Estimates for ideal, clean interfaces

- TeO<sub>2</sub> (100) grown on LaCuO<sub>2</sub> (01-12): ML-predicted r2SCAN+rVV10 ideal work of separation 0.64 J/m^2
- Fe (110) grown on Cr<sub>2</sub>AlC (0001): ML-predicted r2SCAN+rVV10 ideal work of separation 5.8 J/m^2